Q: What does ML-r2SCAN give for Au-doped Cu at 700 K?
A: The intergranular segregation free energy is -0.32 eV.

Q: What does ML-r2SCAN give for Mg-doped Ni at 400 K?
A: The intergranular segregation free energy is -0.61 eV.

Q: What does ML-r2SCAN give for Tl-doped Cu at 750 K?
A: The intergranular segregation free energy is -0.73 eV.

Q: What does ML-r2SCAN give for Bi-doped W at 800 K?
A: The intergranular segregation free energy is -2.31 eV.

Q: What does ML-r2SCAN give for Rh-doped Ni at 750 K?
A: The intergranular segregation free energy is -0.24 eV.

Q: What does ML-r2SCAN give for Ge-doped Cu at 450 K?
A: The intergranular segregation free energy is -0.40 eV.

Task: estimate the ML-r2SCAN result for Hf in Ru at 850 K.
Answer: intergranular segregation free energy -0.45 eV

Task: estimate the ML-r2SCAN result for La-doped Ag at 650 K.
Answer: intergranular segregation free energy -0.92 eV

Q: What does ML-r2SCAN give for O-doped Ag at 600 K?
A: The intergranular segregation free energy is -0.36 eV.

Q: What does ML-r2SCAN give for In-doped Co at 600 K?
A: The intergranular segregation free energy is -0.68 eV.

Q: What does ML-r2SCAN give for F-doped Cu at 500 K?
A: The intergranular segregation free energy is -0.97 eV.

Task: estimate the ML-r2SCAN result for Be in Ni at 800 K.
Answer: intergranular segregation free energy -0.38 eV

Q: What does ML-r2SCAN give for Ca-doped Pd at 750 K?
A: The intergranular segregation free energy is -0.52 eV.

Q: What does ML-r2SCAN give for Hg in Al at 850 K?
A: The intergranular segregation free energy is -0.42 eV.

Q: What does ML-r2SCAN give for Ir in Al at 800 K?
A: The intergranular segregation free energy is -0.62 eV.

Q: What does ML-r2SCAN give for Ba-doped Ru at 400 K?
A: The intergranular segregation free energy is -1.95 eV.

Task: estimate the ML-r2SCAN result for W-doped Pt at 650 K.
Answer: intergranular segregation free energy -0.03 eV

Task: estimate the ML-r2SCAN result for K-doped Co at 850 K.
Answer: intergranular segregation free energy -1.85 eV

Q: What does ML-r2SCAN give for Sr-doped Co at 600 K?
A: The intergranular segregation free energy is -2.00 eV.

Q: What does ML-r2SCAN give for Y-doped Ag at 700 K?
A: The intergranular segregation free energy is -0.39 eV.

Q: What does ML-r2SCAN give for Se-doped Rh at 850 K?
A: The intergranular segregation free energy is -1.07 eV.

Task: estimate the ML-r2SCAN result for P-doped Co at 500 K.
Answer: intergranular segregation free energy -0.89 eV

Task: estimate the ML-r2SCAN result for Ca-doped Mo at 650 K.
Answer: intergranular segregation free energy -1.46 eV

Task: estimate the ML-r2SCAN result for As-doped Cu at 450 K.
Answer: intergranular segregation free energy -0.63 eV

Q: What does ML-r2SCAN give for S-doped Al at 550 K?
A: The intergranular segregation free energy is -1.06 eV.

Q: What does ML-r2SCAN give for V-doped Rh at 750 K?
A: The intergranular segregation free energy is -0.12 eV.

Q: What does ML-r2SCAN give for Bi-doped Cu at 900 K?
A: The intergranular segregation free energy is -1.00 eV.

Q: What does ML-r2SCAN give for Ta in W at 700 K?
A: The intergranular segregation free energy is -0.20 eV.

Task: estimate the ML-r2SCAN result for H-doped Al at 400 K.
Answer: intergranular segregation free energy -0.23 eV

Task: estimate the ML-r2SCAN result for Hg-doped W at 550 K.
Answer: intergranular segregation free energy -1.78 eV

Q: What does ML-r2SCAN give for S-doped Ir at 400 K?
A: The intergranular segregation free energy is -1.93 eV.

Q: What does ML-r2SCAN give for the Bi impurity in HCP Co at T = 550 K?
A: The intergranular segregation free energy is -0.96 eV.